Properties predicted by machine learning for materials that may not exist (not simulated directly):

Re3Mn on a-Al2O3 by ML-r2SCAN (remark: a learned potential made the glass) => ideal work of separation with unrelaxed surfaces 2.29 J/m²
KNbSi3O9 (P-6c2), Si vacancy (V_Si) by ML-r2SCAN with HSE06 band edges (remark: further charges may be stable) => ε(1+/0) − Ev 1.75 eV
largely disordered PtTi on a-HfO2 by ML-r2SCAN (remark: a learned potential made the glass; this method failed a lab check) => effective workfunction Φ_eff 3.86 eV
MgBeSe2 (P3m1), (11-20) face by ML-r2SCAN+rVV10 => IP 6.11 eV
rhombohedral GaF3(01-12) grown on cubic Lu2O3(100) by ML-r2SCAN+rVV10 (remark: this method failed a lab check) => interfacial work of separation 1.82 J/m²
amorphous SiO2/HfO2 with an oxide layer of 75% Nd and 25% W by ML-r2SCAN (remark: a learned potential made the glass; this method failed a lab check; the HfO2 is largely crystalline) => threshold voltage shift -0.427 V
C20H22Cl2NiO10S2 (P-1) by ML-r2SCAN+rVV10 => shear modulus μ 7.5 GPa
Cu4Si3O10 (I41/amd) by ML-r2SCAN+U => estimated bandgap energy 2.35 eV
amorphous Hf84Sc16 oxynitride with 57% N by ML-r2SCAN+rVV10 (remark: a learned potential made the glass) => formation energy per atom -2.58 eV per atom
Sr2MgWO6 (strontium magnesium tungstate) (I4/m), K replacing Sr (K_Sr), growth conditions giving the lowest defect formation energy by ML-r2SCAN with HSE06 band edges (remark: further charges may be stable) => formation energy (EF = Eg/2) 0.13 eV
La4FeSn (C2/c), (001) face by ML-RPBE => adsorption energy of atomic hydrogen at the GGA-RPBE level -0.68 eV
orthorhombic SrSn(001) grown on cubic VRh3(110) by ML-r2SCAN+rVV10 (remark: this method failed a lab check) => interfacial work of separation 2.74 J/m²